Machine-learning estimates, not calculations

Au(111) on a wurtzite-structured GaN(10−10) substrate was studied in ML-predicted r²SCAN+rVV10 (remark: this method failed its lab check), where its work of separation equals 1.6 J/m^2.

hexagonal Ta4AlC3(0001) on cubic CsPbBr3(100) was studied in ML-predicted r²SCAN+rVV10 (remark: this method failed a lab check: work of separation), where its work of separation equals 1.51 J/m^2.